Within ML-r2SCAN, Ti3MoSn2 intermetallic [Cmmm, orthorhombic] is found to have a plasma frequency ωp of 2.30 eV.

Within ML-r2SCAN, Sr8Mg3Zn16Ga12Ag [Amm2] is found to have a plasma frequency ωp of 3.21 eV.

Within ML-r2SCAN, V3Co2Pd2Zn4 intermetallic [Pm, monoclinic] is found to have a plasma frequency ωp of 2.24 eV.

Co2GaYSi6B [Pmm2, orthorhombic] was studied in ML-r2SCAN, where its plasma frequency ωp equals 3.51 eV.

BaMg3Pd intermetallic [Pmm2, orthorhombic] was studied in ML-r2SCAN, where its plasma frequency ωp equals 3.75 eV.

the scandium calcium oxide Sc5CaO5 [R3m, rhombohedral] was studied in ML-r2SCAN, where its plasma frequency ωp equals 2.83 eV.

Within ML-r2SCAN+rVV10, the tin sulfide Sn3S5 [F-43m, cubic] is found to have a plasma frequency ωp of 2.25 eV.

Within ML-r2SCAN, Ba2Au4Zn3Sn intermetallic [P-4m2, tetragonal] is found to have a plasma frequency ωp of 3.87 eV.

Within ML-r2SCAN, Sr4SiPt3 [P-1, triclinic] is found to have a plasma frequency ωp of 2.36 eV.

C15b Ni4MgPr was studied in ML-r2SCAN, where its plasma frequency ωp equals 3.24 eV.

Li4AlZn intermetallic [P-421m, tetragonal] was studied in ML-r2SCAN, where its plasma frequency ωp equals 6.00 eV.

the hafnium nitride Hf2N [Pnma, orthorhombic] was studied in ML-r2SCAN, where its plasma frequency ωp equals 3.50 eV.

Au12Sn2Ag3Al3La3 [R-3m, rhombohedral] was studied in ML-r2SCAN, where its plasma frequency ωp equals 3.75 eV.

La2Rh3PdCu4 intermetallic [P-4m2, tetragonal] was studied in ML-r2SCAN, where its plasma frequency ωp equals 3.11 eV.

Within ML-r2SCAN, YCr3Pt12 intermetallic [P4/mmm, tetragonal] is found to have a plasma frequency ωp of 3.85 eV.

the lanthanum nickel platinum boride LaNi3PtB [Fmmm, orthorhombic] was studied in ML-r2SCAN, where its plasma frequency ωp equals 2.80 eV.

Cu3Se2Te [Cc, monoclinic] was studied in ML-r2SCAN, where its plasma frequency ωp equals 3.91 eV.

Within ML-r2SCAN, the scandium arsenide Sc7As3 [P63mc, hexagonal] is found to have an intraband plasma energy at the r2SCAN level of 1.27 eV.

Er2Ni2Sn intermetallic [P4/mbm, tetragonal] was studied in ML-r2SCAN, where its plasma frequency ωp equals 4.24 eV.

Within ML-r2SCAN, Ti2Rh3Co2 [R-3m] is found to have a plasma frequency ωp of 3.27 eV.

Within ML-r2SCAN, SrPd9Al2 intermetallic [P4/mmm, tetragonal] is found to have a plasma frequency ωp of 3.61 eV.

Within ML-r2SCAN, Co4PtAl5 intermetallic [P4/mmm, tetragonal] is found to have a plasma frequency ωp of 4.09 eV.

Within ML-r2SCAN, Hf2RhAu [P4/mmm] is found to have a plasma frequency ωp of 5.65 eV.

Ca3Cu2 intermetallic [Pnnm, orthorhombic] was studied in ML-r2SCAN, where its plasma frequency ωp equals 3.18 eV.